Output of a DFT surrogate for possibly hypothetical materials (not calculations).

When the interface of In<sub>0.25</sub>Ga<sub>0.75</sub>As with Zn<sub>0.875</sub>Mg<sub>0.125</sub>Se on a (001) GaAs substrate is calculated with ML-HSE06 + spin-orbit coupling (remark: this method failed a lab check), the conduction-band edge of Zn<sub>0.875</sub>Mg<sub>0.125</sub>Se above that of In<sub>0.25</sub>Ga<sub>0.75</sub>As is 0.37 eV.
When the interface of Si<sub>0.71875</sub>Ge<sub>0.28125</sub> with Si<sub>0.375</sub>Ge<sub>0.625</sub> on a (001) Ge substrate is calculated with ML-HSE06 + spin-orbit coupling (remark: this method failed a lab check), the conduction-band edge of Si<sub>0.375</sub>Ge<sub>0.625</sub> above that of Si<sub>0.71875</sub>Ge<sub>0.28125</sub> is 0.33 eV.
We ran ML-HSE06 + spin-orbit coupling on the interface of AlSb with Al<sub>0.5625</sub>Ga<sub>0.4375</sub>As<sub>0.5</sub>Sb<sub>0.5</sub> on a (001) InP substrate (remark: this method failed a lab check) and found that its conduction-band edge of Al<sub>0.5625</sub>Ga<sub>0.4375</sub>As<sub>0.5</sub>Sb<sub>0.5</sub> above that of AlSb is 0.16 eV.
When InAs0.875Sb0.125/Al0.5Ga0.5As0.3125Sb0.6875 on GaSb(001) is calculated with ML-HSE06 + spin-orbit coupling (remark: this method failed a lab check), the conduction-band edge of Al<sub>0.5</sub>Ga<sub>0.5</sub>As<sub>0.3125</sub>Sb<sub>0.6875</sub> above that of InAs<sub>0.875</sub>Sb<sub>0.125</sub> is 1.07 eV.
We ran ML-HSE06 + spin-orbit coupling on the interface of Si<sub>0.40625</sub>Ge<sub>0.59375</sub> with Si<sub>0.8125</sub>Ge<sub>0.1875</sub> on a (110) Ge substrate (remark: this method failed a lab check) and found that its conduction-band edge of Si<sub>0.8125</sub>Ge<sub>0.1875</sub> above that of Si<sub>0.40625</sub>Ge<sub>0.59375</sub> is -0.26 eV.
We ran ML-HSE06 + spin-orbit coupling on the interface of AlAs<sub>0.125</sub>Sb<sub>0.875</sub> with InAs<sub>0.375</sub>P<sub>0.625</sub> on a (001) GaSb substrate (remark: this method failed a lab check) and found that its conduction-band edge of InAs<sub>0.375</sub>P<sub>0.625</sub> above that of AlAs<sub>0.125</sub>Sb<sub>0.875</sub> is -1.09 eV.
We ran ML-HSE06 + spin-orbit coupling on the interface of Hg<sub>0.25</sub>Mg<sub>0.75</sub>S<sub>0.375</sub>Se<sub>0.3125</sub>Te<sub>0.3125</sub> with AlSb on a (001) GaSb substrate (remark: this method failed a lab check) and found that its conduction-band edge of AlSb above that of Hg<sub>0.25</sub>Mg<sub>0.75</sub>S<sub>0.375</sub>Se<sub>0.3125</sub>Te<sub>0.3125</sub> is 0.86 eV.
When the interface of In<sub>0.5</sub>Al<sub>0.5</sub>As with In<sub>0.1875</sub>Al<sub>0.8125</sub>As<sub>0.8125</sub>Sb<sub>0.1875</sub> on a (001) AlAs<sub>0.25</sub>Sb<sub>0.75</sub> substrate is calculated with ML-HSE06 + spin-orbit coupling (remark: this method failed a lab check), the conduction-band edge of In<sub>0.1875</sub>Al<sub>0.8125</sub>As<sub>0.8125</sub>Sb<sub>0.1875</sub> above that of In<sub>0.5</sub>Al<sub>0.5</sub>As is 0.38 eV.